Ta2C(0001) contact on ZnF2(101)
functional: ML-r2SCAN+rVV10 with HSE06 band edges
remark: this method failed a lab check
electron barrier: 1.44 eV

NdNaP4O12 (space group P21/c, #14), O vacancy defect
functional: ML-DD-RSH-CAM
remark: further charges may be stable; 4f levels left out
transition level above valence band (+1/0): 4.53 eV

InxGa1−xAs (x = 0.875)/In0.875Al0.0625Ga0.0625P on InP(001)
functional: ML-HSE06 + SOC
remark: this method failed a lab check
hole barrier from the first layer into the second: 0.55 eV

CsP4O6I (space group Pcca, #54)
functional: ML-r2SCAN+rVV10
remark: without LO-TO splitting
highest zone-center phonon frequency: 1195 cm-1

BiNi2BTa2O10 (space group P21/m, #11), T = 300 K
functional: ML-r2SCAN+U
isotopically pure lattice thermal conductivity: 3.6 W/(m K)

MgRb3F5 (space group P4/mmm, #123)
functional: ML-DFT-r2SCAN
bulk modulus: 39.0 GPa

K2HfF6 (space group C2/c)
functional: ML-DD-RSH-CAM with spin-orbit coupling
predicted band gap: 11.26 eV

PtRbSbS3 (space group P212121, #19)
functional: ML-DFT-HSE06
predicted band gap: 2.31 eV

Pt(001) on KCl(001) (rock salt structure)
functional: ML-r2SCAN+rVV10 with HSE06 band edges
electron barrier: 3.32 eV

Ti4Hf5N10 (space group P2/m, #10)
functional: ML-DFT-r2SCAN
bulk modulus: 255 GPa

sodalite-type Li4Be3P3O12Cl (100), from the bulk band edges
functional: ML-DFT-r2SCAN
ionization energy: 8.06 eV

CoGeB metallic glass (atomic ratio Co:Ge:B = 71:14:15)
functional: ML-DFT-r2SCAN
remark: a learned potential made the glass
formation energy: 0.04 eV/atom